crystal & symmetry & system & method & remark & result \\
\hline
VO(PO4) & Fddd & - & ML-r2SCAN & - & density of states effective mass of holes 4.5 m0 \\
GdCo3 & R-3m & - & ML-r2SCAN & - & slope of ln(magnetic moment) vs. ln(volume) 0.46 \\
BaRh2Ge4S6 & Pbca & N-for-S substitution (N_{S}), in the growth that favours it most & ML-r2SCAN with HSE06 band edges & further charges may be stable & energy of formation for net charge -1 with the electron chemical potential at the VBM 2.98 eV \\
NbMoB2 & Pmc2_1 & - & ML-r2SCAN & - & stiffness coefficient c11 550 GPa \\